Machine-learning estimates, not calculations

Crystal, Symmetry, System, Functional, Remark, Result
alpha-Al2O3, R-3c, single Cu interstitial adjacent to Si at a site normally held by O, ML-HSE06, shallow levels aren't counted, transition level above valence band (+8/+6) 1.1 eV
4H-SiC, P63mc, one P atom in place of a host Si atom immediately neighbouring Al on the C sublattice, ML-predicted HSE06, shallow levels aren't counted, ε(+1/0) − E_V 0.9 eV